Estimates for ideal, clean interfaces

Task: estimate the ML-r2SCAN+rVV10 result for I4/mmm Ba2ZnN2(101) on R-3m TlSbTe2(01-12).
Answer: work of separation 0.43 J/m²

Q: What does ML-r2SCAN+rVV10 give for a film of Pbam Ti₉Se₂ (010) on Fm3̄m Ca (100)?
A: The work of separation is 1.52 J/m².

Task: estimate the ML-r2SCAN+rVV10 result for Pm-3m YAg(110) on I-42d SiO2(110) (remark: this method failed a lab check: work of separation).
Answer: work of separation 2.45 J/m²

Q: What does ML-r2SCAN+rVV10 give for Au (111) deposited on C (111) (diamond type) (remark: this method failed its lab check)?
A: The work of separation is 0.77 J/m².

Task: estimate the ML-r2SCAN+rVV10 result for a film of P4/mmm CoPt (100) on P6₃/mmc Mo₂GaC (0001).
Answer: work of separation 5.27 J/m²

Task: estimate the ML-r2SCAN+rVV10 result for P63/mmc Ru(10-10) on I41/amd ThCl4(101) (remark: this method failed a lab check: work of separation).
Answer: work of separation 0.99 J/m²

Q: What does ML-r2SCAN+rVV10 give for a film of Fm3̄m Pd (110) on I4/mmm K₂MgH₄ (001) (remark: this method failed a lab check: work of separation)?
A: The work of separation is 1.68 J/m².

Task: estimate the ML-r2SCAN+rVV10 result for a film of P6₃/mmc Ti (0001) on Pnnm PtGe₂ (010).
Answer: work of separation 3.58 J/m²

Q: What does ML-r2SCAN+rVV10 give for a film of P4/mmm TiAl (110) on Pm3̄m BaZrO₃ (110) (remark: this method failed a lab check: work of separation)?
A: The work of separation is 1.56 J/m².

Q: What does ML-r2SCAN+rVV10 give for a film of I4̄2d CaGeN₂ (001) on Cmc2₁ Bi₂GeO₅ (100)?
A: The work of separation is 2.84 J/m².

Task: estimate the ML-r2SCAN+rVV10 result for Pm-3m CsBr(110) on P43212 ZnP2(001).
Answer: work of separation 0.3 J/m²

Task: estimate the ML-r2SCAN+rVV10 result for P21/m HfTe3(001) on P4/nmm LaCuOSe(100) (remark: this method failed a lab check: work of separation).
Answer: work of separation 0.54 J/m²

Q: What does ML-r2SCAN+rVV10 give for a film of Pm3̄m CuAu₃ (100) on P4₁2₁2 MgAs₄ (100) (remark: this method failed a lab check: work of separation)?
A: The work of separation is 1.4 J/m².

Q: What does ML-r2SCAN+rVV10 give for a film of Pm3̄m HoTl (110) on Fm3̄m Ir (100)?
A: The work of separation is 4.48 J/m².

Task: estimate the ML-r2SCAN+rVV10 result for a film of P6₃/mmc Ti₃Al (101̄0) on I4₁/amd YSi₂ (001).
Answer: work of separation 3.51 J/m²

Task: estimate the ML-r2SCAN+rVV10 result for I41md TaAs(103) on P6/mmm FeSn(20-21).
Answer: work of separation 1.75 J/m²